Compound	Space group	Case	Theory	Remark	Result
SrErAl3SiO3N4	P63mc	interstitial O	ML-r²SCAN with HSE06 band edges	further charges may be stable; 4f levels left out	charge-state transition level (1+/0) referenced to the VBM 0.66 eV
NiMn4O8	C2/m	-	ML-r²SCAN+U	-	formation energy -1.77 eV/atom